Surrogate-model predictions

| crystal | theory | interface separation energy [J/m²] |
|---|---|---|
| rhombohedral trinickel diselenide (11-20)/cubic Nb3Al2C (110) interface | surrogate r²SCAN+rVV10 | 4.36 |
| orthorhombic copper germanide (100)/MAX-phase Ti2AlN (0001) interface | surrogate r²SCAN+rVV10 | 4.1 |